Estimates for ideal, clean interfaces

When Pm-3m HoHg(111) on Fm-3m InTe(110) is calculated with ML-predicted r²SCAN+rVV10, the work of separation is 2 J/m².
When Li3Sb(110) (Fm-3m) covered by IrO2(100) (P4_2/mnm) is calculated with ML-predicted r²SCAN+rVV10 (remark: this method failed a lab check: work of separation), the work of separation is 3 J/m².